Calculated results with some random noise added

wurtzite GaN, complex of scandium on the gallium site and a missing gallium atom by approximate HSE06 (remark: Sc_Ga–v_Ga can rearrange into a lower defect) -> 0/-1 charge-state transition energy above the VBM 1.67 eV
4H-SiC [P63mc], Sc on the Si site next to interstitial F by approximate HSE06 -> thermodynamic +1/0 level above the valence band 0.35 eV
diamond cubic Si [Fd-3m], interstitial Fe atom next to Al occupying one Si site by approximate HSE06 (remark: at or just beyond a band edge in HSE06) -> transition level for 0/-1 relative to the VBM 1.4 eV
HfO2 [Pca21], interstitial H next to interstitial H by approximate HSE06 -> thermodynamic charge transition level (0/-2) from the valence band 4.44 eV